crystal  symmetry  functional  result
LaPdCuAl5  Imm2, No. 44  ML-DFT-r2SCAN  elastic constant (C11) 172 GPa
PaNbSbRuO8  P-4, No. 81  ML-DFT-r2SCAN  elastic constant (C44) 51.7 GPa
Ta2W3Fe  R-3m, No. 166  ML-DFT-r2SCAN  states at Fermi level with spin-orbit coupling 0.606 per eV per atom
Ni2PtSi  I4/mcm, No. 140  ML-DFT-r2SCAN  interband ε2 (0.75 eV) 44.0
MgHg2BeSe4  I-42m  ML-r2SCAN+rVV10 and r2SCAN  largest clamped film e31f 0.38 C/m²
Sr3Al9Au5  P6_3/m, No. 176  ML-DFT-r2SCAN  width of hyperbolic range 0.000 eV
AgAlCoO4  Imma, No. 74  ML-r2SCAN+U and HSE06  ionic permittivity 5.0
CaTi8Se16  P-3m1, No. 164  ML-r2SCAN+rVV10  density 4.85 g/cm³